Output of a DFT surrogate for possibly hypothetical materials

With an ML model of the study of adsorption in HSE06 (starting from r2SCAN's structures), we obtain for the (010) surface of Ir6Rh5Au (Cmmm) a HSE06 adsorption energy of H of -0.57 eV.

Calculations on silicon replacing beryllium (Si_Be) in ordered BeTe0.5S0.5 (I-42d) with ML-r2SCAN with HSE06 band edges (remark: further charges may be stable) yield an acceptor level (0/−1) above Ev of 2.71 eV.

With ML-HSE06, on the structure from r2SCAN+U, we obtain for K2Ca2Ge2O7 (P-31m) a high-frequency dielectric constant ε∞ of 2.88.

Calculations on ordered Na0.125Li1.875O (F-43m) with ML-LDA yield a G of 63 GPa.

Calculations on molybdenum replacing vanadium (Mo_V) in Bi24V2O41 (P222) with an ML model of the study of a defect (r2SCAN, against HSE06's band edges) (remark: further charges may be stable) yield a formation energy of the defect with the Fermi level at mid-gap, under growth conditions that favour it of -0.68 eV.

Calculations on USbP (P4/nmm) with ML-r2SCAN yield a formation energy per atom of -0.84 eV atom⁻¹.

Calculations on In3Fe2Ni6Pt9Rh4 (Pmmm) with ML-r2SCAN yield a predicted energy band gap of 0.00 eV.

With ML-r2SCAN+rVV10, we obtain for C2H8Co2O8Sb2 (P2_1/c) a CBM effective mass of 5.2 m_e.

Calculations on the (10-14) surface of GaAlO3 (R3c) with ML-r2SCAN yield an ionization potential of 7.26 eV.

With ML-r2SCAN+rVV10, we obtain for orthorhombic MgGeN2 (010) grown on hexagonal ZnO (10-10) (remark: this method failed a lab check) a work of separation of 2.94 J m⁻².

With ML-r2SCAN+D3, we obtain for a-Ge–Si–Sb–Se–S (19 at.% Ge, 6 at.% Si, 4 at.% Sb, 11 at.% Se and 60 at.% S) (remark: a learned potential made the glass) a predicted gap without tail states of 2.30 eV.

Calculations on Be2PdO3 (P4_2/mmc) with ML-GW (G₀W₀@HSE06) yield a predicted energy band gap of 3.18 eV.